orthorhombic C2 Cr1 Th1 (Amm2) / ML-r2SCAN / reflectance at 450 nm: 43.7 %
monoclinic B3 Eu1 Li1 Te6 (Cc) / ML-r²SCAN shifted to the HSE06 gap / zero-frequency electronic refractive index: 2.56
orthorhombic antimony sulfochloride (Pnma) / ML-r²SCAN+rVV10 / hole effective mass along c: 1.22 mₑ
orthorhombic Bi2 Ca1 S4 (Pnma) / ML-r²SCAN+rVV10 / Debye temperature TD: 223 K
Ag2OsV2S6 (C2/m) / ML-r2SCAN / crystallographic density Dx: 5.32 g/cc
Ti4ReTe8 (C2/m) / ML-r²SCAN+rVV10 / unsigned degree of spin polarisation at EF: 8.7 %
monoclinic C1 Co2 Ga2 Sr2 (C2/m) / ML-r2SCAN / elastic modulus c12: 27 GPa
SrTiO3 (Pnma), Li on Sr's site, in the growth that favours it most / ML-r²SCAN with HSE06 band edges (remark: further charges may be stable) / formation energy at the VBM for charge state +1: 1.77 eV